Estimates, from a fitted model

Columns: ML-estimated E_g [electron volts]; ML-estimated ΔH_f [eV/atom]
Ge₀.₇₃Sn₀.₂₇O₂: 4.2, -1.97
EuCdSiS₄: 2.6, -1.37
LaBi₂O₄F (space group P4/mmm): 2.5, -2.34
FBr (space group P2₁/c): 2.7, -0.58
Eu₀.₉Ca₀.₁Mg₂Bi₂: 0.28, -0.71
Y₀.₂La₃.₈Ge₃S₆O₆: 3.6, -2.37
KGaSi₃S₈: 3.7, -1.01
KIn(SnSe3)2: 1.8, -0.66
Mg₂VFO₄: 3.8, -2.96
K₆.₉₅Na₀.₀₅TaAs₄ (space group Pmn2₁): 1.2, -0.62
Sr₆Ce₃Nd₂Sb₃O₂₁: 2.6, -3.11
Tl0.192Cu0.128Bi2Se3: 0.62, -0.33
InAs₀.₉₈P₀.₀₂: 0.40, -0.30
RbNiI₃: 1.5, -0.86
HfAg₂Se₃: 1.0, -0.78
Tl₂Ge(AsSe₃)₂: 1.3, -0.27
Sr2NdNbO6: 3.9, -3.34
Lu₀.₂₁Dy₀.₇₉VO₄: 3.7, -3.17
Dy₂MnNiO₆: 1.6, -2.85
HfTa₂MoO₁₀: 3.4, -2.87
CsSn₀.₁Te₀.₉Br₃: 1.8, -1.15
CsAl₀.₅₅W₁.₄₅O₆: 4.1, -2.47
In₁.₈₁Fe₀.₁₉O₃ (space group C2/m): 2.9, -1.86
Mg0.12Zn0.88O: 3.5, -1.95